Approximate values from a learned model

We ran ML-r2SCAN on InIrPt$_{2}$ [P4/mmm] and found that its Drude plasma energy (maximum over directions) is 5.6 eV.
We ran ML-r2SCAN on Ag$_{12}$Ge$_{7}$P$_{9}$Pd$_{2}$Pt$_{2}$Sr$_{6}$ [P1] and found that its Drude plasma energy (maximum over directions) is 3.2 eV.
We ran ML-r2SCAN on Ag$_{3}$Si$_{4}$Sr$_{2}$Zn [P$\bar{4}$m2] and found that its Drude plasma energy (maximum over directions) is 5.3 eV.
When AlDy$_{2}$Sb$_{2}$ [Cmmm] is calculated with ML-r2SCAN, the Drude plasma energy (maximum over directions) is 4.2 eV.
When BGaSSbYb$_{2}$ [P1] is calculated with ML-r2SCAN, the Drude plasma energy (maximum over directions) is 1.6 eV.
When Zr2Ga4Co3 [Cmce] is calculated with ML-r2SCAN, the Drude plasma energy (maximum over directions) is 2.8 eV.
When Bi$_{4}$LaMnPd$_{2}$ [Amm2] is calculated with ML-r2SCAN, the Drude plasma energy (maximum over directions) is 4.0 eV.
When Pd6SnSi2 [P-6] is calculated with ML-r2SCAN, the Drude plasma energy (maximum over directions) is 5.1 eV.
We ran ML-r2SCAN on Co$_{2}$SrZn$_{3}$ [Cmcm] and found that its Drude plasma energy (maximum over directions) is 2.2 eV.
We ran ML-r2SCAN on CoCuNiSn [I$\bar{4}$m2] and found that its Drude plasma energy (maximum over directions) is 5.8 eV.
When LaYSc2V4Ni8 [Amm2] is calculated with ML-r2SCAN, the Drude plasma energy (maximum over directions) is 2.6 eV.
When Cu$_{30}$Ga$_{21}$La$_{14}$Mg$_{8}$Zn [P4/mmm] is calculated with ML-r2SCAN, the Drude plasma energy (maximum over directions) is 4.1 eV.
We ran ML-r2SCAN on Y4AlGe6Si [I-4m2] and found that its Drude plasma energy (maximum over directions) is 4.5 eV.
We ran ML-r2SCAN on FeGe$_{4}$Mn$_{3}$Pu$_{3}$Th [Pmn2$_{1}$] and found that its Drude plasma energy (maximum over directions) is 1.3 eV.
When Y2Co2Sn [P4/mbm] is calculated with ML-r2SCAN, the Drude plasma energy (maximum over directions) is 3.1 eV.
We ran ML-r2SCAN on Am$_{4}$C$_{3}$O$_{2}$Ti$_{3}$Y$_{4}$ [Pmmn] and found that its Drude plasma energy (maximum over directions) is 1.6 eV.
We ran ML-r2SCAN on Fe$_{2}$GeLaSi [I4mm] and found that its Drude plasma energy (maximum over directions) is 3.8 eV.
We ran ML-r2SCAN on Pt$_{3}$Ru$_{6}$Sc$_{3}$Ta$_{4}$ [R$\bar{3}$m] and found that its Drude plasma energy (maximum over directions) is 2.9 eV.
When As$_{2}$CoIrMg$_{2}$ [Ibam] is calculated with ML-r2SCAN, the Drude plasma energy (maximum over directions) is 2.4 eV.
We ran ML-r2SCAN on Pd3Ni2Mn2 [C2/m] and found that its Drude plasma energy (maximum over directions) is 3.8 eV.
We ran ML-r2SCAN on LaW4Mo [P21/m] and found that its Drude plasma energy (maximum over directions) is 4.9 eV.
We ran ML-r2SCAN on Ti2Ag3Al3 [Pmmm] and found that its Drude plasma energy (maximum over directions) is 3.6 eV.
We ran ML-r2SCAN on AlMg$_{2}$Pt$_{3}$ [P$\bar{3}$m1] and found that its Drude plasma energy (maximum over directions) is 7.5 eV.
We ran ML-r2SCAN on Al$_{18}$Ba$_{12}$Rh$_{2}$Zn$_{5}$ [P2/c] and found that its Drude plasma energy (maximum over directions) is 2.0 eV.
We ran ML-r2SCAN on B$_{2}$MoV [Amm2] and found that its Drude plasma energy (maximum over directions) is 6.1 eV.
We ran ML-r²SCAN+rVV10 on Ca$_{3}$GeO$_{2}$ [P$\bar{3}$m1] and found that its Drude plasma energy (maximum over directions) is 4.5 eV.
We ran ML-r2SCAN on AlNbPdZr [Pmmm] and found that its Drude plasma energy (maximum over directions) is 5.4 eV.
When AlNb2Te4 [C2/m] is calculated with ML-r2SCAN, the Drude plasma energy (maximum over directions) is 2.6 eV.
We ran ML-r2SCAN on Ge$_{2}$Pd$_{4}$Si$_{2}$Y$_{3}$ [Immm] and found that its Drude plasma energy (maximum over directions) is 3.9 eV.
We ran ML-r2SCAN on DyCu2Au [Pmmn] and found that its Drude plasma energy (maximum over directions) is 5.1 eV.
We ran ML-r2SCAN on Ba$_{4}$Nb$_{14}$O$_{23}$ [Cmmm] and found that its Drude plasma energy (maximum over directions) is 2.8 eV.
We ran ML-r2SCAN on YCr2Al4 [I4/mmm] and found that its Drude plasma energy (maximum over directions) is 2.4 eV.